* CaPdGaSn [R3m]: ML-r2SCAN plasma frequency 4.99 eV
* Sr2CaMg3Al10Cu5Pt3 [I4/m]: ML-r2SCAN plasma frequency 3.95 eV
* V6AuGa [C2/m]: ML-r2SCAN plasma frequency 2.09 eV
* Mn2VC2 [P-6]: ML-r2SCAN unscreened plasma frequency ωp from the r²SCAN functional 2.73 eV
* La2Ni2Sn [Cmmm]: ML-r2SCAN plasma frequency 3.80 eV
* Fe5V7 [I4122]: ML-r2SCAN plasma frequency 2.91 eV
* Ni2Ru5GeB2 [P4/mbm]: ML-r2SCAN plasma frequency 3.28 eV
* Li5Zr6Sc5Al6Pd2 [P-4m2]: ML-r2SCAN plasma frequency 1.56 eV
* Ca4Ag3Sn [Pmm2]: ML-r2SCAN plasma frequency 3.34 eV
* BaMg2PtSi [I4mm]: ML-r2SCAN plasma frequency 4.02 eV
* YIrIn4Ga [P4/mmm]: ML-r2SCAN plasma frequency 5.00 eV
* ScAl9Sb2 [P4]: ML-r2SCAN unscreened plasma frequency ωp from the r²SCAN functional 6.00 eV
* Ca4Pd3Ga [Pmm2]: ML-r2SCAN plasma frequency 3.52 eV
* SrNiIr2Ga4 [R-3m]: ML-r2SCAN plasma frequency 4.43 eV
* Y5Fe2Ir4Au [Pnnm]: ML-r2SCAN, from the Fermi surface mean plasma frequency 2.20 eV
* YZn2CoIr4 [Fm-3m]: ML-r2SCAN plasma frequency 4.04 eV
* Ba9Sc3Ga3Ag [P-6]: ML-r2SCAN plasma frequency 1.08 eV
* YAl2Cu2Ru [P-4]: ML-r2SCAN plasma frequency 3.97 eV
* MoFeGaC [P4/nmm]: ML-r2SCAN plasma frequency 3.08 eV
* IrTe3 [Pca2_1]: ML-r2SCAN+rVV10 plasma frequency 2.83 eV
* YMnGe2 [Pmmm]: ML-r2SCAN plasma frequency 2.89 eV
* MgPd2Pb [I4/mmm]: ML-r2SCAN plasma frequency 6.21 eV
* CrNbW2 [F-43m]: ML-r2SCAN plasma frequency 6.42 eV
* Nb2FeSn2Pd [P4mm]: ML-r2SCAN plasma frequency 2.35 eV
* Li8SrAl4 [I4/mmm]: ML-r2SCAN plasma frequency 4.38 eV
* Sr2MnReO6 [C2/m]: ML-r2SCAN+U plasma frequency 1.08 eV
* Mg2Pd2In [P1]: ML-r2SCAN plasma frequency 4.78 eV
* Y4ZrTa5Ir6 [Cmc2_1]: ML-r2SCAN plasma frequency 2.41 eV
* BaLaNi2Sb2 [P6_3/mmc]: ML-r2SCAN plasma frequency 2.95 eV
* La2Y6Fe8SiGe3 [P-3m1]: ML-r2SCAN plasma frequency 1.62 eV
* Sr2Y4In6Co3Pt3 [Amm2]: ML-r2SCAN plasma frequency 2.26 eV
* Mg5Zn4Ga2Pt2 [I4/m]: ML-r2SCAN plasma frequency 5.13 eV